Approximate values from a learned model for real and hypothetical materials:

When the (111) surface of BaSrPtSn (space group Amm2) is calculated with ML-r²SCAN, the surface energy is 0.52 J/m².

When orthorhombic GaAlSe3 (space group Pnma, #62) (absolute temperature 300 K) is calculated with ML-r²SCAN, the isotopically pure lattice thermal conductivity is 5.7 W/(m K).

We ran ML-r²SCAN on trigonal Mn7In4P2N (space group P-3m1, #164) and found that its bulk modulus is 73 GPa.

When Li2CaP2O7 (space group P-1) (at 300 K) is calculated with ML-r²SCAN, the isotopically pure lattice thermal conductivity is 2.78 W/(m K).